Learned estimates of DFT results for real and hypothetical materials (not calculations):

Sc4Mn5Ga18Co3Ag2 (space group Cmmm), (120) facet | ML-r²SCAN | work function Φ: 4.25 eV
Nb5Ge3Zn (space group Pnma), (010) facet | ML-r²SCAN | work function Φ: 4.53 eV